# Estimates from a network trained on simulations for known or invented materials (not simulated directly)

| compound | space group | system | method | remark | transition level ε(0/1+) measured from the VBM [eV] |
|---|---|---|---|---|---|
| ordered In$_{0.5}$Al$_{0.5}$N | Pmc2$_{1}$ | Sc at the In position | ML-r²SCAN with HSE06 band edges | further charges may be stable | 0.01 |
| SrCuScSe2S | Cmcm | F on Se's site | ML-HSE | further charges may be stable | 1.60 |
| CuZnGaSe$_{3}$ | Cm | Si at the Ga position | ML-r²SCAN with HSE06 band edges | further charges may be stable | 1.20 |
| Li8N2Te | I41md | O on N's site | ML-r²SCAN with HSE06 band edges | further charges may be stable | 3.04 |
| Rb$_{4}$BeAs$_{2}$ | R$\bar{3}$m | Rb-on-As antisite defect | ML-HSE | further charges may be stable | 1.11 |
| SnTeO$_{4}$ | Pnc2 | Nd at the Te position | ML-r²SCAN with HSE06 band edges | further charges may be stable; 4f levels left out | 0.51 |
| MgCO$_{3}$·5H$_{2}$O | P$\bar{1}$ | H-on-C antisite defect | ML-HSE | further charges may be stable | 1.64 |
| Xe | P6$_{3}$/mmc | H in an interstitial position | ML-r²SCAN with HSE06 band edges | further charges may be stable | 3.48 |
| BaAg$_{2}$O$_{2}$ | I4$_{1}$/amd | Eu at the Ag position | ML-r²SCAN with HSE06 band edges | further charges may be stable | 2.73 |
| TlPt$_{2}$Se$_{3}$ | P$\bar{3}$m1 | As at the Se position | ML-DD-RSH-CAM | further charges may be stable | 0.01 |
| Be$_{2}$GaGe$_{2}$N$_{5}$ | P2$_{1}$ | N vacancy | ML-HSE | further charges may be stable | 3.15 |
| Mg$_{2}$GaPN$_{4}$ | Pmn2$_{1}$ | Al at the Mg position | ML-r²SCAN with HSE06 band edges | further charges may be stable | 4.00 |
| HfTiIr$_{2}$As$_{2}$ | Pm | Nb at the Hf position | ML-r²SCAN with HSE06 band edges | further charges may be stable | 1.00 |
| ordered Cd$_{0.5}$Zn$_{0.5}$Te | Pmn2$_{1}$ | native Cd interstitial | ML-HSE | further charges may be stable | 1.19 |
| Rb$_{2}$Pt(CN)$_{4}$ | Imma | Li in an interstitial position | ML-r²SCAN with HSE06 band edges | further charges may be stable | 3.06 |
| AgYTeSe | Cc | Y-on-Ag antisite defect | ML-HSE | further charges may be stable | 1.46 |
| SmOF | R-3m | O vacancy | ML-r²SCAN with HSE06 band edges | further charges may be stable; 4f levels left out | 4.65 |
| Mg$_{2}$Si$_{2}$As$_{3}$P | C2 | O at the P position | ML-r²SCAN with HSE06 band edges | further charges may be stable | 0.90 |
| Ba$_{2}$AsSe | I4$_{1}$/amd | H in an interstitial position | ML-r²SCAN+rVV10 with HSE06 band edges | further charges may be stable | 0.58 |
| AgAlS$_{2}$ | R$\bar{3}$m | native Ag interstitial | ML-HSE | further charges may be stable | 2.48 |
| Cu$_{6}$TaNbSe$_{8}$ | F$\bar{4}$3m | O at the Se position | ML-DD-RSH-CAM | further charges may be stable | 0.11 |
| Si | Fd$\bar{3}$m | H in an interstitial position | ML-HSE | further charges may be stable | 0.78 |
| V$_{2}$O$_{5}$ | Pnma | Mo at the vanadium position | ML-HSE | further charges may be stable | 2.69 |
| Ag$_{2}$MgGeO$_{4}$ | I$\bar{4}$ | Nd at the Mg position | ML-r²SCAN with HSE06 band edges | further charges may be stable; 4f levels left out | 1.90 |
| TbBi2O4I | P4/mmm | Tb vacancy | ML-DD-RSH-CAM | further charges may be stable; 4f levels left out | 0.63 |
| CdGeAsP | I212121 | In on Cd's site | ML-r²SCAN with HSE06 band edges | further charges may be stable | 1.06 |
| Rb$_{9}$Ho$_{3}$Cd$_{3}$Fe$_{2}$S$_{15}$ | Cmcm | Rb-on-Cd antisite defect | ML-HSE | further charges may be stable; 4f levels left out | 0.40 |
| ordered Hf$_{0.5}$Ti$_{0.5}$O$_{2}$ | P$\bar{1}$ | F at the O position | ML-HSE | further charges may be stable | 3.87 |
| NaCuZrS$_{3}$ | Cmcm | F at the S position | ML-HSE | further charges may be stable | 1.38 |
| AcIrSe$_{3}$ | Pnma | F at the Se position | ML-DD-RSH-CAM | further charges may be stable | 0.67 |
| Ca$_{3}$In$_{2}$P$_{4}$ | Pnnm | In-on-Ca antisite defect | ML-HSE | further charges may be stable | 1.12 |
| Ca$_{6}$Sb$_{2}$AsP | P2$_{1}$/c | C at the As position | ML-r²SCAN+rVV10 with HSE06 band edges | further charges may be stable | 0.19 |